Neural-network predictions.

YSb on Si(001) / ML-r²SCAN with HSE06 band edges (remark: this method failed a lab check) / electron barrier 0.30 eV
TiSb on an AlGaN2(0001) substrate / ML-r²SCAN with HSE06 band edges (remark: this method failed a lab check) / electron barrier 0.94 eV